Properties predicted by machine learning for known or invented materials (not simulated directly):

compound	theory	remark	work of separation [J/m²]
cubic ScSb(100)/hexagonal GaS(0001) junction	ML-r2SCAN+rVV10	this method failed a lab check	0.3
cubic C(111)/hexagonal Mg3BN3(10-10) junction	ML-r2SCAN+rVV10	this method failed a lab check	2.3
R-3 CrBr3(0001) on Fm-3m CaS(100)	ML-r2SCAN+rVV10	this method failed a lab check	0.3
orthorhombic NiSi(011)/cubic GeTe(100) junction	ML-r2SCAN+rVV10	this method failed a lab check	1.3
P-6m2 WC(10-10) on Pmc21 AlGaN2(010) [wurtzite (10-10)]	ML-r2SCAN+rVV10	this method failed a lab check	2.2
monoclinic Pt6Si5(001)/cubic InP(111)B junction	ML-r2SCAN+rVV10	this method failed a lab check	2.2
trigonal CaO2H2(0001)/tetragonal AlGaAs2(100) [zincblende (110)] junction	ML-r2SCAN+rVV10	this method failed a lab check	0.2
cubic Ca(100)/monoclinic InGa3N4(010) [wurtzite (11-20)] junction	ML-r2SCAN+rVV10	this method failed a lab check	2.2
hexagonal Ru(0001)/δ-NbN(100) junction	ML-r2SCAN+rVV10	this method failed a lab check	3.5
cubic TiN(100)/cuprite Cu2O(110) junction	ML-r2SCAN+rVV10	this method failed a lab check	1.8
tetragonal TaO2(100)/tetragonal SnO2(100) junction	ML-r2SCAN+rVV10	this method failed a lab check	3.1
CsCl-type ThTe(110)/fluorite-type PtIn2(111) junction	ML-r2SCAN+rVV10	this method failed a lab check	1.7
tetragonal Ti5Te4(100)/fcc Al(100) junction	ML-r2SCAN+rVV10	this method failed a lab check	0.7
cubic InP(110)/tetragonal SrS2(001) junction, fit 2	ML-r2SCAN+rVV10	this method failed a lab check	1.3
trigonal CaZn2P2(0001)/orthorhombic PtO2(110) junction	ML-r2SCAN+rVV10	this method failed a lab check	1.9
Fm-3m SrS(100) on Pnnm InS(100)	ML-r2SCAN+rVV10	this method failed a lab check	0.3
Fd-3m PrPt2(111) on F-43m CdS(100)	ML-r2SCAN+rVV10	this method failed a lab check	2.5
R-3m LiCoO2(10-14) on R-3m RbLuSe2(10-14)	ML-r2SCAN+rVV10	this method failed a lab check	0.9
tetragonal Sn(100)/orthorhombic MoO3(100) junction	ML-r2SCAN+rVV10	this method failed a lab check	0.6
cubic GaN(110)/cubic MgSe(100) junction	ML-r2SCAN+rVV10	this method failed a lab check	1.0
bcc Li(110)/trigonal CaSb2O6(11-20) junction	ML-r2SCAN+rVV10	this method failed a lab check	4.1
P6/mmm YCo5(10-10) on P4/nmm PrOI(001)	ML-r2SCAN+rVV10	this method failed a lab check	0.5
R-3c Zr3O(11-23) on Pnma SnS(100)	ML-r2SCAN+rVV10	this method failed a lab check	2.4
rhombohedral KSmS2(0001)/InSe(0001) [P6_3/mmc] junction, fit 2	ML-r2SCAN+rVV10	this method failed a lab check	0.2